A fitted model's guesses for possibly hypothetical materials (not calculations).

Task: estimate the ML-r2SCAN+U and HSE06 result for CsMnVF₆ (Pmmm).
Answer: total intensity of the IR-active modes 2555 km/mol

Task: estimate the ML-r2SCAN+rVV10 and r2SCAN result for Mg₃ZnCd₂Hg₆Te₁₂ (P2₁2₁2₁).
Answer: highest infrared intensity among the vibrational modes 501 km/mol

Q: What does ML-r2SCAN+rVV10 give for glassy GeO₂-Ga₂O₃ (molar ratio 90.1:9.9) (remark: a learned potential made the glass)?
A: The average bond length d_avg is 1.774 Å.

Task: estimate the ML-HSE06 hybrid DFT result for SrSmSbS₄ (Pnma).
Answer: optical refractive index 2.62

Task: estimate the ML-r2SCAN meta-GGA result for La2RhLiIn (P-3m1).
Answer: electrical resistivity times electron MFP 19.1 ×10⁻¹⁶ Ω m²

Task: estimate the ML-r2SCAN meta-GGA result for NbMn₄Pt₁₅ (P4/mmm).
Answer: reflectivity at 550 nm 62.4 %

Q: What does ML-r2SCAN meta-GGA give for InYIr₄Si₄ (P4/mmm)?
A: The DOS(EF) is 0.265 per eV per atom.

Q: What does ML-r2SCAN and HSE06 give for Gd₃InO₆ (Cmc2₁)?
A: The hydrostatic d coefficient magnitude is 1.11 pC/N.